Output of a DFT surrogate for known or invented materials (not simulated directly):

ML-r2SCAN with HSE06 band edges run on TiSnO4 (space group I41md), C on O's site (remark: further charges may be stable) finished: (-/0) charge transition level above the VBM = 2.39 eV
ML-r2SCAN run on RuB2 deposited on 6H-SiC (000-1) finished: interfacial energy γ = 1.84 J/m^2
an ML model of the study of adsorption in HSE06 (starting from r2SCAN's structures) run on hexagonal V3RuS6 (space group P6_322), (0001)-oriented surface finished: hydrogen adsorption energy calculated with the HSE06 hybrid functional = -0.49 eV
ML-r2SCAN+rVV10 run on tetragonal SnCaK2Te4 (space group I-42m) finished: valence-band hole effective mass = 0.95 m_e
ML-r2SCAN run on orthorhombic Yb2LiF7 (space group Cmm2) finished: effective mass of electrons = 42 m_e
ML-r2SCAN run on monoclinic Ga2Sr3Ba3Sb6 (space group C2/c) finished: ion-clamped dielectric constant (r²SCAN) = 10.6
ML-r2SCAN run on tetragonal NbTa2LaN6 (space group I-4m2) finished: static dielectric constant = 122
ML-r2SCAN+rVV10 with HSE06 band edges run on Fd-3m LaRh2 (110) on top of F-43m ScPtSb (110) (remark: this method failed a lab check) finished: n-type Schottky barrier = 0.91 eV
ML-r2SCAN+D4 run on triclinic LiAgZn2Si2Se8H2 (space group P1), (03-1)-oriented surface finished: surface energy σ = 0.36 J/m^2
ML-r2SCAN run on TiB on AlGaN2(0001) finished: interfacial energy γ = -0.33 J/m^2
ML-r2SCAN with HSE06 band edges run on orthorhombic HgMg3S4 (space group Pmn2_1), phosphorus atom occupying a sulfur lattice site (PS), in the growth limit that most favours this defect (remark: further charges may be stable) finished: ΔHf (EF = E_VBM + Eg/2) = 2.54 eV
ML-r2SCAN run on TiPt8 deposited on CdS (000-1) finished: interfacial energy γ = 0.79 J/m^2